monoclinic Hg₂Ag₂SeS₂ (No. 12) was studied in ML-r2SCAN+rVV10, where its compression modulus equals 37.9 GPa.
Within ML-r2SCAN+rVV10, cubic Ca₄SbAsSe (No. 227) is found to have an estimated bandgap energy of 1.49 eV.
Within ML-DFT (r2SCAN), tetragonal Gd₂Ta₃B₄Ru₅Au₂ (No. 119) is found to have a Drude plasma frequency of 2.78 eV.
Within ML-r2SCAN+rVV10, C7H3O2N2Cl (P-1) is found to have an enthalpy of formation of -0.06 eV/atom.
4H-SiC(0001̄) covered by Zr₂Pd was studied in ML-r2SCAN with HSE06 band edges (remark: this method failed a lab check), where its Φ_Bn equals 1.21 eV.
P vacancy in PdCd7P16 (P1) was studied in ML-r2SCAN with HSE06 band edges (remark: further charges may be stable), where its (-1/0) level relative to the valence band maximum equals 0.84 eV.
Within ML-DFT (r2SCAN), rhombohedral CaSb₆S₄ (No. 166) is found to have a shear modulus G of 14.0 GPa.
amorphous ZrTiLaOx (Zr:Ti:La = 67:20:13) was studied in ML-DFT (r2SCAN) (remark: a learned potential made the glass), where its zero-frequency dielectric constant equals 24.7.
amorphous Si-Y-Ti-O-N (cation ratio Si:Y:Ti = 49:46:5, N/(N+O) = 0.17) was studied in ML-DFT (r2SCAN) (remark: a learned potential made the glass), where its formation energy per atom equals -3.01 eV/atom.
Within ML-r2SCAN+rVV10, tetragonal Cs₂Ba₂BiSb (No. 99) is found to have an electron effective mass of 0.28 m0.
orthorhombic BaTePH₅Ir₂ (No. 29) was studied in ML-HSEsol (remark: without LO-TO splitting), where its highest phonon wavenumber at q = 0 (without LO–TO splitting) equals 2553 1/cm.
Ga and Nb on each other's sites in Nb2Ga (P42/mnm) (charge: 0) was studied in ML-DFT (r2SCAN), where its close anti-site pair energy equals 2.12 eV.
GaN/Cd0.125Zn0.875O on ZnO(0001) was studied in ML-HSE06+SOC (remark: this method failed a lab check), where its conduction band discontinuity ΔE_c (positive if higher in Cd₀.₁₂₅Zn₀.₈₇₅O) equals -0.63 eV.
Within ML-DFT (r2SCAN), orthorhombic Ti₂MnPt₃ (No. 25) is found to have an enthalpy of formation of -0.89 eV/atom.
Within ML-r2SCAN with hybrid band edges, amorphous Hf0.6Y0.4O1.8 on monolayer WSe2 (remark: a learned potential made the glass; this method failed a lab check) is found to have a conduction band offset (Hf₀.₆Y₀.₄O₁.₈ minus WSe₂) of 2.14 eV.
Within ML-HSE06+D3, rhombohedral Sn₁₂PoSe₂₃ (No. 146) is found to have an enthalpy of formation of -0.35 eV/atom.
Within ML-DFT (r2SCAN), tetragonal SmFe₂Si₂ (No. 139) is found to have a compression modulus of 123 GPa.
Within ML-r2SCAN with HSE06's shift, amorphous Te75Ti13N12 oxide (remark: a learned potential made the glass; this method failed a lab check) is found to have an estimated E_g (Tauc) of 3.54 eV.
Within ML-DFT (r2SCAN), orthorhombic Sr₂MnWN₄ (No. 31) is found to have an effective hole mass of 4.6 m0.
rhombohedral Mg₃InHfTi₃N₈ (No. 166) was studied in ML-r2SCAN, from the Fermi surface, where its mean plasma energy ħω_p equals 2.77 eV.
An O dopant on a P site in tetragonal In₂GaAlP₄ (No. 121) (in the growth environment that most promotes this defect) was studied in ML-r2SCAN with HSE06 band edges (remark: further charges may be stable), where its formation energy (E_F = E_g/2) equals 2.88 eV.
Within ML-DFT (r2SCAN), hexagonal CaCuIn (No. 189) is found to have a compression modulus of 56 GPa.
pyrochlore La₂Sn₂O₇(100)/tetragonal AlInAs₂(100) [zincblende (110)] was studied in ML-r2SCAN+rVV10 with HSE06 band edges, where its valence band discontinuity ΔE_v (positive if higher in La₂Sn₂O₇) equals -2.63 eV.
Within ML-r2SCANh, trigonal LuAgO₂ (No. 156) (remark: without LO-TO splitting) is found to have a highest phonon wavenumber at q = 0 (without LO–TO splitting) of 596 1/cm.
Ac2PuO2(AsO4)2 (C2/m) was studied in ML-DFT (r2SCAN), where its electron effective mass equals 18.7 m0.
Within ML-r2SCAN+rVV10, orthorhombic InSb₂Te₄ (No. 63) is found to have a Drude plasma frequency of 2.62 eV.
The (001) surface of orthorhombic Hf₈VZn₂Tc (No. 44) was studied in ML-r2SCAN+rVV10, where its surface energy σ equals 2.16 J m-2.
The (2-1-13) surface of ZnCrF6 (R-3) (from the bulk band edges) was studied in ML-r2SCAN+U, where its ionization energy equals 9.10 eV.
Within ML-RPBE, the (011̄2) surface of rhombohedral Ba₃Sr₂Cr₅O₂₀ (No. 155) is found to have an energy of hydrogen adsorption with the revised Perdew–Burke–Ernzerhof (RPBE) functional of -0.80 eV.
The (001) surface of ScPd2 (C2/m) was studied in ML-r2SCAN+rVV10, where its workfunction equals 4.29 eV.
Within ML-DFT (r2SCAN), the (001) surface of monoclinic Zr₃Zn₂Co₆Si₉Te₁₂ (No. 4) is found to have a surface energy σ of 0.15 J m-2.
LiHf21Ru7N4 (F-43m) was studied in ML-DFT (r2SCAN), where its intrinsic resistivity at 300 K equals 224 μΩ cm.